# A fitted model's guesses for known or invented materials

amorphous W50B22Al22Sc6
functional: ML-r2SCAN meta-GGA
remark: a learned potential made the glass
mean coordination number ⟨r⟩: 11.7

Zr59Ti38Ni3 metallic glass
functional: ML-r2SCAN meta-GGA
remark: a learned potential made the glass
mean coordination number ⟨r⟩: 12.2

amorphous Ge29In18Te20Se33
functional: ML-r2SCAN+rVV10
remark: a learned potential made the glass
mean coordination number ⟨r⟩: 3.2

a-Ge43Se31Te26
functional: ML-r2SCAN+rVV10
remark: a learned potential made the glass
mean coordination number ⟨r⟩: 2.8

Co49Si31Ti9Nb11 metallic glass
functional: ML-r2SCAN meta-GGA
remark: a learned potential made the glass
mean coordination number ⟨r⟩: 12.0

a-Ge21As7S51Se21
functional: ML-r2SCAN+rVV10
remark: a learned potential made the glass
mean coordination number ⟨r⟩: 2.5

amorphous Si49H34Al17 at 2.154 g/cm³
functional: ML-r2SCAN+rVV10
remark: a learned potential made the glass; the potential biases the coordination
mean coordination number ⟨r⟩: 4.1

Zr73Si18P9 metallic glass
functional: ML-r2SCAN meta-GGA
remark: a learned potential made the glass
mean coordination number ⟨r⟩: 11.9

Si16As6Ag78 metallic glass
functional: ML-r2SCAN+rVV10
remark: a learned potential made the glass
mean coordination number ⟨r⟩: 9.7

Ni29Hf31Zr40 metallic glass
functional: ML-r2SCAN meta-GGA
remark: a learned potential made the glass
mean coordination number ⟨r⟩: 12.2

amorphous As23Sb9Te50Se18
functional: ML-r2SCAN+rVV10
remark: a learned potential made the glass
mean coordination number ⟨r⟩: 2.4

amorphous Sr85H15 at 2.191 g/cm³
functional: ML-r2SCAN+rVV10
remark: a learned potential made the glass; the potential biases the coordination
mean coordination number ⟨r⟩: 8.1

amorphous Zn17S40Te43
functional: ML-r2SCAN+rVV10
remark: a learned potential made the glass
mean coordination number ⟨r⟩: 2.7

amorphous Ni77Hf16Si7
functional: ML-r2SCAN meta-GGA
remark: a learned potential made the glass
mean coordination number ⟨r⟩: 12.1

a-Si62B30C8 (2.310 g/cc)
functional: ML-r2SCAN+rVV10
remark: a learned potential made the glass; the potential biases the coordination
mean coordination number ⟨r⟩: 4.3

a-Ge32Sb16Te52
functional: ML-r2SCAN+rVV10
remark: a learned potential made the glass
mean coordination number ⟨r⟩: 2.9